Calculated results with some random noise added

compound  symmetry  system  method  remark  result
HfO2  Pca21  Y on Hf's site next to Zr on Hf's site  approximate HSE  -  binding energy (positive if they attract) (Fermi level at mid-gap) -0.01 eV
wurtzite GaN  P63mc  Ca on Ga's site next to interstitial F  approximate HSE  Ca_Ga–F_i(0) can rearrange into a lower defect; Ca_Ga–F_i can rearrange into a lower defect; F_i can rearrange into a lower defect  binding energy (positive if they attract) (between neutral defects) 1.31 eV